Rough figures, taken from calculations and perturbed at random

monoclinic HfO2 in P21/c, In on Hf's site next to In on Hf's site by approximate DFT-HSE06 → association energy (neutral pair from neutral constituents, positive if bound) 1.27 eV